Surrogate-model predictions

Q: What does ML-HSE06 give for S on O's site next to interstitial C in β-Ga2O3 (C2/m)?
A: The energy released by the reaction S_O(+4) + C_i(+2) → S_O–C_i(+6) is -1.77 eV.

Q: What does ML-HSE06 give for Hf on Ga's site next to Mg on Ga's site in wurtzite GaN?
A: The binding energy (positive if they attract) (Hf_Ga(+1) + Mg_Ga(-1) → Hf_Ga–Mg_Ga(0)) is 0.54 eV.

Q: What does surrogate HSE06 give for B on Al's site next to Nb on Al's site in α-Al2O3?
A: The binding energy (positive if they attract) (B_Al(0) + Nb_Al(-1) → B_Al–Nb_Al(-1)) is 1.09 eV.

Q: What does ML-estimated HSE06 give for As on O's site next to Be on Hf's site in monoclinic HfO2?
A: The binding energy (positive if they attract) (Fermi level at the conduction band's bottom) is 0.62 eV.

Task: estimate the estimated HSE06 result for a lithium interstitial beside a carbon interstitial in silicon.
Answer: complex binding energy with E_F at the conduction band's bottom 1.3 eV

Task: estimate the estimated HSE06 result for the In_C-Ti_Si complex in 4H-SiC (P63mc).
Answer: binding energy of the pair in charge state +1 0.92 eV